Estimated by a model fitted to DFT

wurtzite GaN, nitrogen vacancy next to a nickel atom at an interstitial site
functional: ML-predicted HSE06
remark: shallow levels aren't counted
E_C − ε(+3/+2): 2.93 eV

anatase TiO2, Br on O's site next to Sn on Ti's site
functional: ML-estimated HSE06
remark: shallow levels aren't counted
transition level below conduction band (+3/+1): 2.66 eV

α-Al2O3, F on O's site next to Te on O's site
functional: ML-estimated HSE06
remark: shallow levels aren't counted
charge transition level (+2/+1) below the conduction band minimum: 6.43 eV